Surrogate-model predictions

estimated HSE gives an oxygen-site vacancy complexed with an iron interstitial in baddeleyite-type HfO2 (remark: shallow levels aren't counted) a transition level above valence band (+6/+5) of 0.3 eV.
ML-estimated HSE predicts that a barium atom occupying a zinc lattice site complexed with a lanthanum atom occupying an indium lattice site in monoclinic InGaZnO4 (P2/m, #10) (an ordered alloy) (remark: shallow levels aren't counted) has a transition level above valence band (+2/+1) of 0.14 eV.
ML-predicted HSE gives a fluorine atom occupying a carbon lattice site complexed with a copper interstitial in 4H-SiC (remark: shallow levels aren't counted) a transition level above valence band (+1/0) of 2.08 eV.
ML-predicted HSE gives an aluminum atom occupying a boron lattice site complexed with a nickel atom occupying a boron lattice site in c-BN (remark: shallow levels aren't counted) a transition level above valence band (+1/0) of 0.56 eV.